Predictions of a model fitted to DFT

ML-r2SCAN+U run on monoclinic TiNb₃O₉ (titanium niobium oxide) (space group No. 9) finished: hole mass = 9.8 m_e
ML-r2SCAN on a learned potential's paths run on orthorhombic Y₂NiSe (yttrium nickel selenide) (space group No. 63), vacancy-mediated selenium self-diffusion, path: the easiest finished: migration barrier = 2.09 eV